Estimates for ideal, clean interfaces

rhombohedral Ag3AsSe3(11-20)/cubic BN(110) / estimated r2SCAN+rVV10 / work of separation (WoS) 0.41 J/m^2
R-3c LaAlO3(01-12) on Fm-3m SrS(100) / estimated r2SCAN+rVV10 / work of separation (WoS) 0.67 J/m^2
monoclinic As2Se3(010)/half-Heusler LiAlGe(110) / estimated r2SCAN+rVV10 / work of separation (WoS) 0.69 J/m^2
cubic CeO2(111)/cubic SnTe(111) / estimated r2SCAN+rVV10 / work of separation (WoS) 0.53 J/m^2
MAX-phase V2GaC(0001)/antifluorite Rh2P(111) / estimated r2SCAN+rVV10 / work of separation (WoS) 4.23 J/m^2
hexagonal Tm(0001)/rhombohedral Ni3S2(10-11) / estimated r2SCAN+rVV10 / work of separation (WoS) 3.52 J/m^2
P63/mmc Zr(0001) on I-42d ZnSnP2(101) / estimated r2SCAN+rVV10 (remark: this method failed a lab check: work of separation) / work of separation (WoS) 2.99 J/m^2
TaN(10-10) [P-62m]/trigonal Nd2O2Se(0001) / estimated r2SCAN+rVV10 (remark: this method failed a lab check: work of separation) / work of separation (WoS) 2.18 J/m^2
rhombohedral Pd20Te7(11-20)/CsCl-type ThTe(111) / estimated r2SCAN+rVV10 / work of separation (WoS) 3.36 J/m^2
Li(110) on LiGaO2(010) (β-NaFeO2 structure) / estimated r2SCAN+rVV10 (remark: this method failed a lab check: a work of adhesion's change between two substrates) / interfacial cleavage energy 2.02 J/m^2
C2/m BiSe2(10-1) on F-43m GaSb(100) / estimated r2SCAN+rVV10 / work of separation (WoS) 0.98 J/m^2
L12 ScRh3(110)/orthorhombic Ca3GeO(121) / estimated r2SCAN+rVV10 (remark: this method failed a lab check: work of separation) / work of separation (WoS) 2.31 J/m^2
tetragonal MnGa(001)/tetragonal SnF4(001) / estimated r2SCAN+rVV10 (remark: this method failed a lab check: work of separation) / work of separation (WoS) 1.42 J/m^2
trigonal Li2ZrF6(10-11)/cubic BAs(110) / estimated r2SCAN+rVV10 / work of separation (WoS) 0.51 J/m^2
cuprite Cu2O(110)/cubic Mg3NF3(100) / estimated r2SCAN+rVV10 / work of separation (WoS) 1.72 J/m^2
trigonal BeF2(10-10)/rhombohedral IrF3(10-11) / estimated r2SCAN+rVV10 / work of separation (WoS) 1.39 J/m^2
4H SiC(0001)A/rhombohedral CrCl3(0001) / estimated r2SCAN+rVV10 / work of separation (WoS) 0.43 J/m^2
tetragonal Zr5Te4(100)/cubic Ir(110) / estimated r2SCAN+rVV10 / work of separation (WoS) 3.71 J/m^2
I4/mcm V5Si3(100) on P42/mnm MoO2(100) / estimated r2SCAN+rVV10 / work of separation (WoS) 3.28 J/m^2
face-centered cubic Ni(100)/orthorhombic LaInO3(100) / estimated r2SCAN+rVV10 (remark: this method failed a lab check: work of separation) / work of separation (WoS) 1.98 J/m^2
cubic NdSe(100)/tetragonal Ta2Ni(110) / estimated r2SCAN+rVV10 / work of separation (WoS) 2.65 J/m^2
I4/mmm MoSi2(001) on Fm-3m Pb(111) / estimated r2SCAN+rVV10 / work of separation (WoS) 1.49 J/m^2
P63/mmc WB2(0001) on Pm-3m Ni3Ge(100) / estimated r2SCAN+rVV10 / work of separation (WoS) 6.3 J/m^2
P63/mmc Mg(0001) on P63/mmc RhTe(10-11) / estimated r2SCAN+rVV10 / work of separation (WoS) 1.95 J/m^2
P4/mbm Hf3Ge2(100) on Pnma Nb2C(100) / estimated r2SCAN+rVV10 / work of separation (WoS) 3.69 J/m^2
C49 ZrSi2(010)/tetragonal FePt(001) / estimated r2SCAN+rVV10 / work of separation (WoS) 5.12 J/m^2
orthorhombic TaNi3(010)/fcc Au(110) / estimated r2SCAN+rVV10 / work of separation (WoS) 3.85 J/m^2
P63/mmc Cr2AlC(0001) on P63mc BeO(0001)A / estimated r2SCAN+rVV10 (remark: this method failed a lab check: work of separation) / work of separation (WoS) 2.49 J/m^2
hcp Tl(10-10)/orthorhombic PbO(100) / estimated r2SCAN+rVV10 (remark: this method failed a lab check: work of separation) / work of separation (WoS) 0.38 J/m^2
rock-salt InTe(100)/face-centered cubic Ag(100) / estimated r2SCAN+rVV10 / work of separation (WoS) 1.13 J/m^2
NaCl-type HoN(100)/trigonal MgBr2(0001) / estimated r2SCAN+rVV10 / work of separation (WoS) 0.27 J/m^2
Pt(001)/4H-structured SiC(10−10) interface / estimated r2SCAN+rVV10 (remark: this method failed its lab check) / interfacial cleavage energy 3.99 J/m^2